Estimates for ideal, clean interfaces

Within surrogate r2SCAN+rVV10, TaRu(101) on Ti(0001) is found to have a work of separation of 4.68 J/m².
Within surrogate r2SCAN+rVV10, Ge2As2Te5(0001) on Sc2O2S(0001) is found to have a work of separation of 0.25 J/m².
PdCu3(111) on HfSiS(001) was studied in surrogate r2SCAN+rVV10, where its work of separation equals 1.17 J/m².
CsAgO(110) on KCl(100) was studied in surrogate r2SCAN+rVV10, where its work of separation equals 0.26 J/m².